{"compound": "β-In0.25Ga1.75O3/β-In0.5Ga1.5O3 heterojunction, strained to β-Lu0.25Ga1.75O3 (001)", "method": "an ML model of a dielectric-dependent hybrid + SOC", "remark": "this method failed a lab check", "barrier height for electrons going from β-In0.25Ga1.75O3 to β-In0.5Ga1.5O3 [eV]": -0.18}
{"compound": "Bi2O3", "space_group": "R-3c, no. 167", "system": "(01-12)-oriented surface, from the bulk band edges", "method": "ML-HSE", "ionization potential [eV]": 5.20}
{"compound": "MgPdMoO6", "space_group": "P2/c, no. 13", "method": "ML-r²SCAN", "predicted bandgap energy [eV]": 1.35}
{"compound": "La5ScGa4", "space_group": "P4/mmm, no. 123", "system": "scandium vacancy diffusion, path: the easiest", "method": "ML-r2SCAN on a learned potential's paths", "diffusion barrier [eV]": 1.01}